Values estimated by a neural network (not simulated directly).

* Rh3Ca2Te (P-3m1): ML-DFT-r2SCAN rms Fermi velocity 3.63 ×10⁵ m/s
* Ca2Zn3Ga (Cm): ML-DFT-r2SCAN rms Fermi velocity 5.70 ×10⁵ m/s
* ZrNi14Si (P4/mmm, tetragonal): ML-DFT-r2SCAN rms Fermi velocity 1.85 ×10⁵ m/s
* CoMnSb (P3m1, trigonal): ML-DFT-r2SCAN rms Fermi velocity 4.46 ×10⁵ m/s